# A fitted model's guesses

At the ML-r2SCAN and r2SCAN+rVV10 level, orthorhombic Ra2Sr3Sc6Te6S12 [Cmcm, #63] shows a static k value of 19.1.

According to ML-r2SCAN meta-GGA, monoclinic HfSn5Mo6O24 [C2/c, #15] has a static k value of 20.3.

At the ML-r2SCAN and r2SCAN+rVV10 level, trigonal MoP2S2 [P3m1, #156] shows a static k value of 10.4.

According to ML-r2SCANh, hexagonal K4RbTlNi6S10 [P6_3mc, #186] has a static k value of 9.7.

At the ML-r2SCAN+U+rVV10 and HSE06 level, triclinic KFe2Cl6 [P-1, #2] shows a static k value of 5.95.

According to ML-r2SCANh, monoclinic niobium pentoxide [P2_1/c, #14] has a static k value of 31.9.

At the ML-r2SCAN meta-GGA level, triclinic AgAl3Se5 [P1, #1] shows a static k value of 8.3.

At the ML-r2SCAN and r2SCAN+rVV10 level, rhombohedral Sb2ZnTe4 [R-3m, #166] shows a static k value of 109.

According to ML-r2SCAN meta-GGA, orthorhombic Rb2CdZn5O7 [Pmn2_1, #31] has a static k value of 10.7.

According to ML-r2SCAN and r2SCAN+rVV10, tetragonal Ag2MgGeSe4 [I-4, #82] has a static k value of 9.6.

According to ML-r2SCAN meta-GGA, monoclinic Sr18NiHg8O36 [C2/m, #12] has a static k value of 13.5.

At the ML-HSE06 hybrid DFT level, rhombohedral KTlMo2O8 [R3m, #160] shows a static k value of 9.1.

According to ML-r2SCAN and HSE06, orthorhombic La2SnO5 [Cmcm, #63] has a static k value of 13.4.

At the ML-r2SCAN meta-GGA level, orthorhombic Sc2BePbO5 [Cmm2, #35] shows a static k value of 35.5.

At the ML-r2SCAN and r2SCAN+rVV10 level, orthorhombic ZrGeTe4 [Cmc2_1, #36] shows a static k value of 16.8.

According to ML-r2SCAN meta-GGA, Ba2Ca7Mn2WO14 [R-3] has a static k value of 20.8.

According to ML-PBE0, rhombohedral GaBiO3 [R-3c, #167] has a static k value of 79.

At the ML-r2SCAN meta-GGA level, AlV3Ag2P4O19 [I-4] shows a static k value of 11.7.

According to ML-r2SCAN and HSE06, SrVHO2 [P4/mmm] has a static k value of 20.0.

According to ML-r2SCAN and r2SCAN+rVV10, Bi4As2S9 [C2/c] has a static k value of 26.6.

According to ML-r2SCAN+U and HSE06, Cu3BeO4 [P42/mmc] has a static k value of 8.3.

According to ML-r2SCAN0, K2U2WCO12 [C2] has a static k value of 8.9.

According to ML-r2SCAN+U, CuFe2O4 [P-1] has a static k value of 15.6.

At the ML-r2SCAN meta-GGA level, trigonal SrGd2O4 [P-3m1, #164] shows a static k value of 19.6.

According to ML-r2SCAN meta-GGA, CsKNa2Re4O16 [Pmn21] has a static k value of 5.73.

At the ML-r2SCAN meta-GGA level, cubic ordered Mg0.25Zn0.75S [P-43m, #215] shows a static k value of 8.0.

According to ML-r2SCAN meta-GGA, monoclinic LaCuSnS3 [P2_1/m, #11] has a static k value of 28.5.

According to ML-r2SCAN+U and HSE06, triclinic Fe2Ti8O19 [P1, #1] has a static k value of 42.4.

According to ML-r2SCAN meta-GGA, Na8Si7O18 [R-3m] has a static k value of 7.6.

According to ML-HSE06 hybrid DFT, monoclinic Na2BaSi3O8 [P2_1, #4] has a static k value of 7.8.

At the ML-r2SCAN meta-GGA level, AgZnVO4 [I-4] shows a static k value of 8.2.

At the ML-r2SCAN and r2SCAN+rVV10 level, Mn6H12MgO14P2 [P-1] shows a static k value of 7.3.